Does anyone have the ML-estimated lattice part of the thermal conductivity of PtSnO$_{4}$ handy?
It's 66 W/(m K).